Surrogate-model predictions

Q: What does estimated HSE06 give for an As–Cu defect pair (As_{O}–Cuᵢ) in baddeleyite-type hafnium oxide?
A: The pairing energy for As_{O}³⁺ + Cuᵢ²⁺ -> (As_{O}–Cuᵢ)⁵⁺ (energy released on pairing) is -0.74 eV.

Q: What does surrogate HSE06 give for In on C's site next to a vacancy of C in 4H-SiC in P63mc?
A: The pairing energy for In_{C}⁻ + V_{C}⁺ -> (In_{C}–V_{C})⁰ (energy released on pairing) is 2.64 eV.